Approximate values from a learned model for materials that may not exist.

C₁₀H₁₀Br₂CdN₂O₂ (Fdd2, orthorhombic)
functional: ML-r2SCAN+rVV10
formation energy from the elements: -0.3 eV atom⁻¹

Ag₂V₂TaS₆ (C2/m, monoclinic)
functional: ML-r2SCAN meta-GGA
estimated energy gap: 0.0 eV

amorphous Si79Al21 oxynitride with 72% N
functional: ML-r2SCAN with HSE06's shift
remark: a learned potential made the glass; this method failed a lab check
estimated E_g (Tauc): 4.9 eV

Sc3Ir4Al4 (I-43m)
functional: ML-r2SCAN meta-GGA
bulk modulus: 152 GPa

CaCd2O3 (R-3m), Cd migration by the vacancy mechanism, charge: 2, path: the easiest
functional: ML-r2SCAN on a learned potential's paths
migration barrier: 1.0 eV

Fd-3m C(100) on P212121 ZnO2H2(101)
functional: ML-r2SCAN+rVV10 with HSE06 band edges
valence band offset ΔE_v (positive if lower in the substrate): 2.2 eV

CaTh₃Al₁₂Ge₂Pt₄ (Cmcm, orthorhombic)
functional: ML-r2SCAN meta-GGA
modulus of rigidity: 65 GPa

Ni₂P₃Pd₄O₁₅ (P-1, triclinic)
functional: ML-HSE06 hybrid DFT
estimated energy gap: 1.0 eV

Nb6GaTe4 (Cmcm)
functional: ML-r2SCAN meta-GGA
bulk modulus: 57 GPa

a-SiO₂/a-HfO₂ (oxide layer: 75% Pa + 25% Sr)
functional: ML-r2SCAN meta-GGA
remark: a learned potential made the glass; this method failed a lab check; the HfO2 is largely crystalline
V_t shift: -0.37 V

Y5Pd4Li10 (P4/mbm), (110) surface
functional: ML-r2SCAN meta-GGA
work function φ: 2.9 eV

SrYN₁₂ (P4/mmm, tetragonal)
functional: ML-r2SCAN meta-GGA
bulk modulus: 49 GPa

Pt3Sn(111) on Nb2O5(111) (B-type pentoxide structure)
functional: ML-r2SCAN+rVV10 with HSE06 band edges
n-type Schottky barrier height: 0.9 eV

germanium-arsenic glass (42 at.% Ge and 58 at.% As)
functional: ML-r2SCAN+D3
remark: a learned potential made the glass
E_form: -0.1 eV atom⁻¹

Ho₃RhO₆ (01-15) surface (R-3, rhombohedral)
functional: ML-r2SCAN meta-GGA
specific surface energy: 1.5 J m-2

La₆Zr₃Ge₆Te₃Se (R-3m, rhombohedral)
functional: ML-r2SCAN meta-GGA
estimated energy gap: 0.0 eV